| Compound | Space group | System | Method | Remark | Result |
|---|---|---|---|---|---|
| trigonal BaF6MgZn | P-31c | - | ML-HSE06 | - | high-frequency dielectric constant ε_∞ 2.01 |
| TiZr5C4 | C2/m | (11-2) surface | ML-RPBE | - | RPBE-calculated hydrogen adsorption energy ΔE_H* -1.03 eV |
| rhombohedral Bi2LiO6Sb | R3 | - | ML-r2SCAN | - | formation energy -1.55 eV per atom |
| tetragonal AgAlCd2S4 | I-42m | Br replacing S (Br_S) | ML-HSE06 | further charges may be stable | (0/-) charge transition level above the VBM 2.66 eV |
| tetragonal BeP2Si | P-4m2 | (001)-oriented surface, from the bulk band edges | ML-HSE06 | - | IP 5.56 eV |
| hexagonal AsBeGaS | P6322 | S antisite on the As site (S_As), at the chemical potential limit most favorable to the defect | ML-r²SCAN with HSE06 band edges | further charges may be stable | defect formation enthalpy with the Fermi energy at midgap 1.09 eV |
| Co(0001) deposited on Ti-terminated Ti2SnC(0001) (211 MAX structure) | - | - | ML-r²SCAN+rVV10 | this method failed a lab check | interface separation energy 4.94 J/m2 |
| Nb2PdSn | Fm-3m | - | ML-r2SCAN | - | G 37.5 GPa |
| Cs2KTl2SbF12 | R-3m | - | ML-HSE06 | - | high-frequency dielectric constant ε_∞ 2.20 |
| monoclinic MoO16RhRu2Y5 | P21/c | - | ML-r2SCAN | without LO-TO splitting | highest optical phonon frequency at Γ 758 cm^-1 |
| Pd3Pt on amorphous Al2O3 | - | - | ML-r2SCAN | a learned potential made the glass; this method failed a lab check | EWF 5.06 eV |
| monoclinic Cl6PuRbTl2 | P21/c | - | ML-r²SCAN+U+rVV10 | - | predicted energy gap 2.12 eV |